Estimates, from a fitted model

Table. ML-estimated lattice constant a [Angstrom].
F-43m Al₃NaFe₂O₈ 7.94
P4/nmm CeCu₀.₉₉₉Ir₀.₁₁₁As₂ 4.370
Fm-3m Hf0.82Ta0.18C 4.867
R-3c Sb2As3O12 7.27
R-3 FeSbSe₃ 6.85
F-43m Cd₈Te₇O 7.50
Fd-3m CsRu₂O₆ 10.50
I4/mmm BaFeSi₀.₁Ni₀.₉As₂ 4.035
P4/mmm Ti₀.₉₁₈Al₁.₀₃₁₆H₀.₀₁₀₄W₀.₀₄ 3.143
P-42₁c C₂₈H₁₆F₆TaS₄ 10.26
P4mm PrPd₃O 4.262
F-43m NdNiRh 7.05
R-3 AlReCl₆ 8.89
P4/mmm YbAl₄Si₂Rh 4.115
Im-3m Ce₃₃Fe₁₃B₁₈Ga₃₄ 6.57
I4/mmm BaCr2Cu2 5.310
Fm-3m Ce₀.₉₇Ga₀.₀₃O₁.₉₇₅ 5.567
P4/mmm CsCaFe₄As₄ 3.847
Fd-3m KZnCrF₆ 9.33
P-62m CeBiFe 6.84
I4132 Li3CuSe2 6.53
P6₃mc RbCr(SeO₃)₂ 6.38
P6/mmm GdB₃Pd₂ 4.721
P-3m1 Ti₁.₀₀₇S₁.₄Te₀.₆ 3.559
P6₃/m Nd(SH)₃ 8.85
R-3m Si₀.₀₆C₀.₆₆Ir₀.₂₁₄Pt₄.₀₆₆ 6.65
R-3m Pd₃Ba₂Se₂ 6.048
Pn-3m InAl3Pb2O8 8.90
P-62m HfOsSi 6.72
P6₃/mcm Hf₅Pb₃ 8.27
I4/mmm EuNi₂SbGe 4.378
I-42m Na3NbO8 6.54